Predictions of a model fitted to DFT for known or invented materials (not calculations):

ML-r2SCAN gives non-crystalline Co52B39Si9 (remark: a learned potential made the glass) a ρ of 7.19 g/cm^3. ML-r2SCAN+rVV10 predicts that non-crystalline ZnO-SiO2-Ga2O3-SnO2 (30.9 mol% SiO2, 20.6 mol% SnO2 and 14.3 mol% Ga2O3, balance ZnO) (remark: a learned potential made the glass) has a ρ of 4.69 g/cm^3. ML-r2SCAN+rVV10 predicts that non-crystalline ZrO2-HfO2-Nb2O5 (39.8 mol% HfO2 and 13.6 mol% Nb2O5, balance ZrO2) (remark: a learned potential made the glass) has a ρ of 6.61 g/cm^3. ML-r2SCAN+rVV10 predicts that non-crystalline ZnO/Al2O3-doped SnO2 (14.4 mol% ZnO and 10.5 mol% Al2O3) (remark: a learned potential made the glass) has a ρ of 6.02 g/cm^3. ML-r2SCAN+rVV10 gives non-crystalline As62Te38 (remark: a learned potential made the glass) a ρ of 5.23 g/cm^3. ML-r2SCAN gives amorphous Ni53Co21Ta15B11 (remark: a learned potential made the glass) a ρ of 10.71 g/cm^3. ML-r2SCAN+rVV10 gives non-crystalline B2O3-WO3-Al2O3-SrO (27.2 mol% WO3, 12.8 mol% SrO and 7.2 mol% Al2O3, balance B2O3) (remark: a learned potential made the glass) a ρ of 3.33 g/cm^3. ML-r2SCAN predicts that a-Co69B21P10 (remark: a learned potential made the glass) has a ρ of 7.91 g/cm^3.